Approximate values: calculated results with some random noise added.

For the Ev(In0.375Al0.5625Ga0.0625As) - Ev(In0.4375Al0.5625As0.875P0.125) for an In0.375Al0.5625Ga0.0625As/In0.4375Al0.5625As0.875P0.125 heterostructure, pseudomorphic on InP(110), the approximate HSE06+SOC value is about 0.2 eV.
Checked the approximate r²SCAN migration barrier in all three dimensions for migration of the Sc_{Ti}–V_{Ti} pair in rutile titanium dioxide (charge state -5) (remark: The guest and the vacancy have formal charges of one sign, so they may repel, and be kept together only by the definition) and got about 1.91 eV.
Evaluating the trap depth Ec − Et (4-/6-) for a defect pair of P on the Si site and P on the Si site (P_{Si}–P_{Si}) in beta-silicon nitride (remark: some electrons of P_Si–P_Si(-4) may be the host's own; P_Si–P_Si(-4) may not be converged; P_Si–P_Si(-6) may not be converged; some electrons of P_Si–P_Si(-6) may be the host's own) with approximate HSE06 gives about 0.1 eV.
The migration barrier ΔEm in all three dimensions (upper limit) obtained with approximate r²SCAN for Br migration by the interstitial mechanism in InGaZnO4 (P2/m, ordered crystalline, charge -1) (remark: r2SCAN's barrier changed by -0.40 eV from the smaller supercell to the larger, so it may not be converged in the cell's size; In r2SCAN another form that isn't compact lies up to 0.2 eV below the one that the barrier counts from) is about 3.31 eV.
According to approximate r²SCAN+rVV10 with HSE06 band edges, the Ev(Y3TaO7) - Ev(CeO2) for C2221 Y3TaO7(110) on Fm-3m CeO2(111) equals about -0.10 eV.
The table lists the approximate HSE06+SOC Ec(In0.6875Ga0.3125As) - Ec(AlAs0.4375Sb0.5625) for AlAs0.4375Sb0.5625/In0.6875Ga0.3125As on InP(110) as -1.03 eV.
The short answer is that the approximate r²SCAN E_form(vacancy) for migration of the Pt_{Cu}–V_{Cu} pair in fcc copper is about 1.32 eV.
Note on Ca on the La site (Ca_{La}) in rhombohedral LAO: trap level Et − Ev (1+/0) with approximate PBE0 is about 0.1 eV.
If you need the pair binding energy (positive means attraction) for Fermi energy at the valence band edge for a defect pair of Te on the As site and Te on the As site (Te_{As}–Te_{As}) in CuAu-I ordered GaInAs2 (P-4m2, an ordered alloy), approximate HSE06 gives about -0.20 eV.
What does approximate r²SCAN+rVV10 give for the work of separation of a stack of two LiTa2S4 monolayers (remark: this method failed a lab check: work of separation)? 0.21 J m-2.
